Estimates, from a fitted model

As a reference point, Nd0.58Y0.42 has an ML-estimated Debye temperature of 200 K.
LaCoAs0.8P0.2O0.85 datasheet
ML-estimated Debye temperature (typ.): 354 K
Example 2.3. As2 Ba1 Ir2 has an ML-estimated Debye temperature Θ_D of 228 K.
So the ML-estimated Debye temperature of Si0.5Pb0.5 is 147 kelvin.